Estimates for ideal, clean interfaces

* cubic Mg3NF3 (100)/cubic MgAl2O4 (100) junction: estimated r2SCAN+rVV10 work of separation 1.46 J/m²